formula  space group  theory  average electron effective mass [m₀]
La2PuO2S3  Pmc21  ML-r²SCAN  9.7
CsNa2CuBr4  Cmcm  ML-r2SCAN+rVV10  0.36